Machine-learning estimates, not calculations

Task: estimate the ML-predicted HSE06 result for the nearest-neighbour configuration of a vacant Ga site and Be at an interstitial site in InGaZnO4 (space group P2/m) (an ordered alloy) (remark: shallow levels aren't counted).
Answer: 0/-1 transition level relative to the CBM (downward) 2.03 eV

Q: What does ML-estimated HSE06 give for an extra, interstitial hydrogen atom beside iron replacing a hafnium atom in monoclinic HfO2 (remark: shallow levels aren't counted)?
A: The +2/+1 thermodynamic level below the CBM is 5.34 eV.

Task: estimate the ML-DFT-HSE06 result for nitrogen at an interstitial site adjacent to vanadium at an interstitial site in cubic diamond (carbon) (remark: shallow levels aren't counted).
Answer: (0/-) thermodynamic transition level below the conduction band edge 0.21 eV

Q: What does ML-HSE06 give for La replacing a Zr atom paired with Ta substituting for Zr in Hf0.5Zr0.5O2 in hafnia's polar orthorhombic form, with Hf and Zr in alternate (001) planes (remark: shallow levels aren't counted)?
A: The depth of the +2/+1 level below the CBM is 5.16 eV.

Task: estimate the ML-predicted HSE06 result for a S_O substitution paired with a Ni interstitial in anatase TiO2 (space group I41/amd) (remark: shallow levels aren't counted).
Answer: +8/+6 thermodynamic level below the CBM 2.13 eV

Task: estimate the estimated HSE06 result for an empty O lattice site and the Lu_Mg substitutional defect side by side in MgO (space group Fm-3m) (remark: shallow levels aren't counted).
Answer: distance of the 0/-1 level below the conduction band 0 eV

Task: estimate the surrogate HSE06 result for a nearest-neighbor pair of Te substituting for As and Na on the Ga site in zinc-blende GaAs (remark: shallow levels aren't counted).
Answer: energy of the 0/-1 transition below the conduction band bottom 1.26 eV

Task: estimate the estimated HSE06 result for a complex of one Zr atom in place of a host Si atom and Mo on the Si sublattice at nearest-neighbour separation in HfSiO4 (space group I41/amd) (remark: shallow levels aren't counted).
Answer: E_C − ε(-1/-2) 0.86 eV

Q: What does estimated HSE06 give for the Mo_Si-P_Si pair in c-Si (remark: shallow levels aren't counted)?
A: The energy of the +1/0 transition below the conduction band bottom is 0.09 eV.

Q: What does surrogate HSE06 give for Nb in place of one In atom paired with a Ni atom occupying an In site in bixbyite In2O3 (remark: shallow levels aren't counted)?
A: The +2/+1 level below the conduction band minimum is 2.07 eV.

Q: What does estimated HSE06 give for substitutional Ni on the B site next to the Li_i defect in cubic BN (remark: shallow levels aren't counted)?
A: The charge transition level (0/-1) below the conduction band minimum is 2.04 eV.

Q: What does estimated HSE06 give for an extra O atom between lattice sites with Li at an interstitial site as its nearest neighbour in α-Al2O3 (remark: shallow levels aren't counted)?
A: The energy of the +1/-1 transition below the conduction band bottom is 4.41 eV.

Task: estimate the ML-estimated HSE06 result for the nearest-neighbour configuration of a vacancy left by a missing O atom and Na at a site normally held by Si in alpha-quartz SiO2 (space group P3221) (remark: shallow levels aren't counted).
Answer: ε(-2/-3) measured down from the conduction band edge 1.91 eV

Q: What does estimated HSE06 give for Ga substituting for Si and the N-on-Si substitution on neighbouring sites in 4H-SiC (space group P63mc) (remark: shallow levels aren't counted)?
A: The distance of the 0/-1 level below the conduction band is 0.65 eV.

Task: estimate the ML-predicted HSE06 result for a nearest-neighbor pair of a Zn_Zr substitution and scandium in place of one zirconium atom in monoclinic ZrO2 (remark: shallow levels aren't counted).
Answer: transition level below conduction band (0/-1) 4.23 eV

Q: What does ML-estimated HSE06 give for substitutional Sc on the Sn site in the first coordination shell of the Te_O substitutional defect in tetragonal SnO (remark: shallow levels aren't counted)?
A: The E_C − ε(+1/-1) is 0.22 eV.

Task: estimate the surrogate HSE06 result for the first-neighbour pair formed by a single Li interstitial and Cl substituting for N in sinoite (Si2N2O) (remark: shallow levels aren't counted).
Answer: +3/+1 transition level relative to the CBM (downward) 3.94 eV

Q: What does ML-predicted HSE06 give for N at a site normally held by O directly beside a single Si atom replacing Al in rhombohedral LaAlO3 (remark: shallow levels aren't counted)?
A: The charge transition level (+4/+2) below the conduction band minimum is 4.27 eV.